Surrogate-model predictions

According to ML-HSE06, the first-neighbour pair formed by W at a site normally held by B and H at an interstitial site in h-BN (remark: shallow levels aren't counted) has a transition level above valence band (+1/0) of 2.91 eV.
According to ML-estimated HSE06, a vacant Hf site and a vacancy on the Hf sublattice on neighbouring sites in polar orthorhombic HfO2 (remark: shallow levels aren't counted) has a thermodynamic 0/-1 level above the valence band of 1.62 eV.
At the ML-predicted HSE06 level, S substituting for O next to an interstitial C atom in α-quartz SiO2 (remark: shallow levels aren't counted) shows a -1/-2 level relative to the VBM of 5.9 eV.
According to ML-estimated HSE06, Na on the Zn sublattice paired with the Al_Zn substitutional defect at nearest-neighbour distance in InGaZnO4 (space group P2/m) (an ordered alloy) (remark: shallow levels aren't counted) has a ε(+1/0) above the valence band maximum of 0.1 eV.
At the ML-HSE06 level, N on C's site next to interstitial Ni in C (space group Fd-3m) (remark: shallow levels aren't counted) shows a -1/-2 level relative to the VBM of 5.28 eV.
According to estimated HSE06, Mn on Al's site next to Sn on Al's site in w-AlN (remark: shallow levels aren't counted) has a ε(+2/+1) above the valence band maximum of 0.8 eV.
According to ML-HSE06, Nb on the Ga sublattice next to substitutional Sr on the Ga site in monoclinic Ga2O3 (remark: shallow levels aren't counted) has a transition level for 0/-1 relative to the VBM of 3.98 eV.
At the ML-HSE06 level, the As_O-Ba_Sn pair in rutile SnO2 (remark: shallow levels aren't counted) shows a transition level for +3/+1 relative to the VBM of 1.72 eV.
According to surrogate HSE06, the nearest-neighbour pair of Fe on the Zr sublattice and Sc on the Zr sublattice in Hf0.5Zr0.5O2 in hafnia's polar orthorhombic form, with Hf and Zr in alternate (001) planes (remark: shallow levels aren't counted) has a transition level above valence band (-3/-4) of 5.39 eV.
According to ML-predicted HSE06, a complex of Cl at an O site and a Ge_Al substitution in alpha-Al2O3 (space group R-3c) (remark: shallow levels aren't counted) has a location of ε(+2/0) above the valence band edge of 4.91 eV.
According to ML-predicted HSE06, C on Si's site next to interstitial Be in β-Si3N4 (space group P63/m) (remark: shallow levels aren't counted) has a (-3/-4) level measured from the valence band maximum of 5.41 eV.
According to ML-predicted HSE06, a complex of an Ag_Si substitution and a Na atom at an interstitial site in 4H-SiC (remark: shallow levels aren't counted) has a position of the 0/-1 level above the VBM of 1.16 eV.
At the ML-estimated HSE06 level, a vacancy of As next to interstitial K in cubic BAs (space group F-43m) (remark: shallow levels aren't counted) shows a thermodynamic +2/+1 level above the valence band of 0.19 eV.
At the ML-predicted HSE06 level, N at an interstitial site and a single Li interstitial side by side in zircon, ZrSiO4 (remark: shallow levels aren't counted) shows a transition level for +4/+3 relative to the VBM of 0.43 eV.
At the ML-predicted HSE06 level, Mn replacing a Ga atom paired with a Nb_Ga substitution in wurtzite GaN (remark: shallow levels aren't counted) shows a +1/0 ionization level above the VBM of 2.45 eV.
According to ML-predicted HSE06, the first-neighbour pair formed by an extra F atom between lattice sites and the Li_Si substitutional defect in orthorhombic Si2N2O (remark: shallow levels aren't counted) has a transition level above valence band (0/-1) of 1.6 eV.
At the ML-estimated HSE06 level, Sc substituting for La next to a vacant La site in rhombohedral perovskite LaAlO3 (remark: shallow levels aren't counted) shows a transition level for +1/0 relative to the VBM of 0.34 eV.
At the ML-predicted DFT-HSE06 level, the vanadium interstitial next to a titanium vacancy in rutile titanium(IV) oxide (space group P4₂/mnm) (remark: shallow levels aren't counted) shows a (+2/−1) defect level above the top of the valence band of 0.91 eV.
At the ML-predicted HSE06 level, a nearest-neighbor pair of a missing O atom and Li replacing an Y atom in bixbyite Y2O3 (remark: shallow levels aren't counted) shows a ε(+2/+1) referenced to the valence band edge of 0.81 eV.
According to ML-HSE06, the Al_Sr-Co_i complex in tetragonal SrTiO3 (space group I4/mcm) (remark: shallow levels aren't counted) has a transition level above valence band (+2/0) of 3.24 eV.
According to surrogate HSE06, a single Mn interstitial adjacent to the P_Si substitutional defect in silicon (remark: shallow levels aren't counted) has a E(+2/+1) − E_VBM of 0.54 eV.
According to surrogate HSE06, the Hf_Mg-V_O complex in MgO (space group Fm-3m) (remark: shallow levels aren't counted) has a +4/+3 level, VBM-referenced of 1.61 eV.
According to ML-HSE06, Se on the S sublattice with the P-on-S substitution as its nearest neighbour in 2H-WS2 (remark: shallow levels aren't counted) has a transition level above valence band (0/-1) of 0.13 eV.
According to ML-predicted HSE06, W in place of one Mo atom paired with Zn replacing a Mo atom in bulk 2H-MoS2 (remark: shallow levels aren't counted) has a 0/-1 level, VBM-referenced of 0.25 eV.